At the ML-r²SCAN+rVV10 with HSE06 band edges level, P63/mmc Dy(0001) on Amm2 BaTiO3(100) (remark: this method failed a lab check; 4f levels left out) shows an n-type Schottky barrier height of 0.17 eV.